| Crystal | Space group | System | Theory | Remark | Result |
|---|---|---|---|---|---|
| BiPaI$_{4}$Br$_{4}$ | No. 62 | - | ML-hybrid DFT (HSE06) | - | predicted energy gap 2.5 eV |
| amorphous Se-Sb-Ge (36 at.% Sb and 5 at.% Ge, balance Se) | - | - | ML-r2SCAN with HSE06's shift | a learned potential made the glass; this method failed a lab check | predicted Tauc bandgap E$_{g}$ 1.4 eV |
| amorphous As80La20 oxynitride with 36% N | - | - | an ML model of a learned potential | - | dens. 4.7 g/cm^3 |
| AlZn$_{2}$O$_{2}$N | No. 36 | Co at the Zn position (CoZn) | ML-r2SCAN with HSE06 band edges | further charges may be stable | (+/0) thermodynamic transition level above the valence band edge 1.3 eV |